These calculated values have been blurred a little, so none is exact

Task: estimate the approximate HSE06 result for F on N's site next to interstitial H in wurtzite GaN in P63mc.
Answer: binding energy (energy released on pairing) for F_{N} (q = 0) + H_{i} (q = +1) → (F_{N}–H_{i}) (q = +1) 2.36 eV

Task: estimate the approximate HSE06 result for a pair made of carbon-site nitrogen and a carbon-site vacancy in 3C-SiC in F-43m.
Answer: binding energy (energy released on pairing) for N_{C} (q = +1) + V_{C} (q = 0) + e⁻ → (N_{C}–V_{C}) (q = 0) 0.63 eV

Q: What does approximate HSE06 give for a pair made of hafnium-site calcium and oxygen-site nitrogen in monoclinic HfO2 in P2_1/c?
A: The binding energy (energy released on pairing) for Ca_{Hf} (q = -2) + N_{O} (q = +2) → (Ca_{Hf}–N_{O}) (q = 0) is 1.41 eV.

Task: estimate the approximate HSE06 result for a pair made of silicon-site magnesium and the oxygen interstitial in β-Si3N4 (remark: Mg_Si–O_i can rearrange into a lower defect).
Answer: (−1/−2) CTL above the VBM 1.64 eV

Task: estimate the approximate HSE06 result for a pair made of aluminum-site lithium and the hydrogen interstitial in wurtzite AlN.
Answer: (+1/0) CTL above the VBM 0.37 eV

Q: What does approximate HSE06 give for a pair made of zirconium-site silicon and zirconium-site silicon in monoclinic ZrO2 in P2_1/c?
A: The binding energy (energy released on pairing) for Si_{Zr} (q = 0) + Si_{Zr} (q = +1) → (Si_{Zr}–Si_{Zr}) (q = +1) is 1.07 eV.

Q: What does approximate HSE06 give for a pair made of gallium-site germanium and an oxygen-site vacancy in monoclinic Ga2O3 (remark: Ge_Ga–v_O(+3) has rearranged away from the named sites)?
A: The binding energy (energy released on pairing) for Ge_{Ga} (q = +1) + V_{O} (q = +2) → (Ge_{Ga}–V_{O}) (q = +3) is -0.56 eV.

Task: estimate the approximate HSE06 result for a magnesium-site vacancy in rock-salt MgO.
Answer: (+1/0) CTL below the CBM 6.15 eV

Task: estimate the approximate HSE06 result for a pair made of antisite arsenic on the gallium sublattice and arsenic-site tellurium in zinc-blende GaAs.
Answer: binding energy (energy released on pairing) for As_{Ga} (q = 0) + Te_{As} (q = +1) → (As_{Ga}–Te_{As}) (q = +1) 0.31 eV

Task: estimate the approximate r2SCAN result for Ni_{i} migration in zinc-blende ZnS (q = +1, unpaired electrons: 1) (remark: The lowest form's or the saddle's largest moves, in the smaller cell and then in HSE06, add up to over 0.8 Å, so HSE06's value is less sure).
Answer: migration energy (Em) for three-dimensional transport 0.24 eV

Task: estimate the approximate HSE06 result for a pair made of copper-site magnesium and copper-site magnesium in Cu2O in Pn-3m (remark: the host may rearrange around Mg_Cu–Mg_Cu(0)).
Answer: binding energy (energy released on pairing) for EF at midgap 0.91 eV

Q: What does approximate r2SCAN give for Ca migration by the vacancy mechanism in AlAs in F-43m (zinc-blende, on Al's site, paired with a vacancy of Al, charge -4) (remark: The guest and the vacancy have formal charges of one sign, so they may repel, and be kept together only by the definition; In r2SCAN a form with the empty site further from the guest, or the host further rearranged, lies up to 0.1 eV below the lowest compact form; The r2SCAN search in 216 sites also met a path whose top is at only about 1.5 eV)?
A: The migration energy (Em) for three-dimensional transport is 1.98 eV.

Task: estimate the approximate HSE06 result for interstitial O next to interstitial O in α-quartz SiO2 in P3221.
Answer: binding energy (energy released on pairing) for neutral defects 2.44 eV

Task: estimate the approximate HSE06 result for a pair made of antisite gallium on the zinc sublattice and an oxygen self-interstitial in InGaZnO4 in P2/m (alloy in an ordered configuration).
Answer: binding energy (energy released on pairing) for Ga_{Zn} (q = +1) + O_{i} (q = 0) → (Ga_{Zn}–O_{i}) (q = +1) 0.28 eV

Task: estimate the approximate HSE06 result for Cl migration by the vacancy mechanism in Y2O3 in Ia-3 (bixbyite, on O's site, paired with a vacancy of O, charge +1) (remark: At the highest saddle the closed shell isn't the lowest electronic state; If the spin changes on the way, to 2 unpaired electrons, the barrier in r2SCAN could be as low as 2.29 eV).
Answer: migration energy (Em) for three-dimensional transport 2.27 eV

Q: What does approximate HSE06 give for a pair made of oxygen-site fluorine and a germanium-site vacancy in argutite (GeO2) (remark: F_O–v_Ge can rearrange into a lower defect; v_Ge can rearrange into a lower defect)?
A: The binding energy (energy released on pairing) for F_{O} (q = +1) + V_{Ge} (q = -3) → (F_{O}–V_{Ge}) (q = -2) is 2.97 eV.

Q: What does approximate r2SCAN give for Cl_{i} migration in diamond-cubic C (q = +1)?
A: The migration energy (Em) for three-dimensional transport is 0.77 eV.

Task: estimate the approximate HSE06 result for a pair made of boron-site carbon and a boron-site vacancy in h-BN (remark: v_B can rearrange into a lower defect).
Answer: binding energy (energy released on pairing) for C_{B} (q = +1) + V_{B} (q = -1) → (C_{B}–V_{B}) (q = 0) 1.65 eV

Q: What does approximate HSE06 give for a pair made of hafnium-site gallium and hafnium-site tantalum in HfZrO4 in Pc (alloy in an ordered configuration) (remark: some electrons of Ga_Hf–Ta_Hf(-4) may be the host's own; the host may rearrange around Ga_Hf–Ta_Hf(-4))?
A: The (−2/−4) CTL below the CBM is 0.56 eV.

Task: estimate the approximate HSE06 result for a pair made of a tungsten-site vacancy and the hydrogen interstitial in 2H-WS2 in P6_3/mmc.
Answer: (−1/−2) CTL above the VBM 1.37 eV

Q: What does approximate HSE06 give for Ga on In's site next to Zn on In's site in bixbyite In2O3 in Ia-3?
A: The (0/−1) CTL above the VBM is 0.84 eV.

Q: What does approximate HSE06 give for Al on Sn's site next to Al on Sn's site in rutile SnO2 in P42/mnm?
A: The (−1/−2) CTL below the CBM is 0.72 eV.

Q: What does approximate r2SCAN give for vacancy-assisted diffusion of substitutional tungsten on rhodium sites in fcc Rh?
A: The migration energy (Em) for three-dimensional transport is 2.28 eV.

Task: estimate the approximate r2SCAN result for Br_{i} migration in zircon-type ZrSiO4 (q = +1).
Answer: migration barrier along [0 0 1] 0.56 eV